Estimates, from a fitted model

# ML-estimated average volume per atom [Å³]; ML-estimated Debye θ [kelvins]; ML-estimated thermal conductivity [W/(m K)]; ML-estimated polycrystalline bulk modulus [GPa]; ML-estimated enthalpy of formation ΔH_f [eV atom⁻¹]
Na0.02Ag0.98SbC2N2Cl2F6 is 17.60 154 0.67 11.1 -1.12
Na2BaP2H16S6O8 is 13.04 286 0.76 19.1 -1.14
Zn2InAgS4 is 21.9 266 2.19 63 -0.76
Eu2P2H4S9 is 19.80 244 1.52 27.3 -0.88
Tl2CdSnSe4 is 27.9 145 0.488 24.6 -0.49
Ce5Pb3Cl12 is 27.9 185 0.76 37.0 -2.25
PrSb2FO4 is 15.56 315 1.70 72 -2.45
SbRu2O6Cl7F6 (P21/c) is 19.13 180 1.39 13.3 -1.05
Mn4SeS3 is 21.5 258 2.96 55 -0.96
OH10SnC3Br3 is 14.21 169 1.05 9.0 -0.38
HfH8Al3.6Ga0.4Br4O2 is 18.04 218 1.82 15.1 -1.10
DyGe2Cu2 is 16.68 338 36.0 102 -0.53
NaNbGe3O9 is 13.90 412 2.17 63 -2.17
C4H11AuBON2 is 9.69 241 1.65 13.6 -0.23
MnSbTe2H is 24.6 163 1.14 24.6 -0.21
K3TlPd2Br8 is 32.7 132 0.53 14.8 -1.19